Predictions of a model fitted to DFT (not first-principles results):

| compound | space group | theory | incompressibility [GPa] |
|---|---|---|---|
| K3In3RhO8 | R-3m | ML-r2SCAN | 91 |
| Hf₃Rh₂Al | P4/mmm | ML-r2SCAN | 158 |
| Mn₂CoAs₃ | P6₃/mmc | ML-r2SCAN | 94 |
| MgPd₈Pt₂ | P-3m1 | ML-r2SCAN | 184 |
| CuAg₂Zn₃ | P4/mmm | ML-r2SCAN | 115 |
| ScTa₂Pt₉ | P4/mmm | ML-r2SCAN | 257 |
| ZrV₂O₅ | Cmc2₁ | ML-r2SCAN+U | 181 |
| SrNbIr2Al | I-4m2 | ML-r2SCAN | 131 |
| BaZnIn4 | Cmcm | ML-r2SCAN | 41.4 |
| Al₆TeO₁₂ | Pm | ML-r2SCAN | 210 |
| YSc₂NiO | P4/mmm | ML-r2SCAN | 109 |
| Co8PdSi2 | Immm | ML-r2SCAN | 193 |
| TiZrNi | Fmmm | ML-r2SCAN | 134 |
| MgP₄O₁₁ | Cmce | ML-r2SCAN | 56 |
| Sm₃Cu₆Sn₅ | Immm | ML-r2SCAN | 92 |
| Mg₇Ga₆Ag₃Mo | Pm | ML-r2SCAN | 68 |